strontium nickel oxide (SrNi<sub>4</sub>O<sub>8</sub>) (space group R-3m, No. 166) by ML-r2SCAN+U => direction-averaged coefficient of linear thermal expansion (CLTE) at room temperature 6 10⁻⁶/K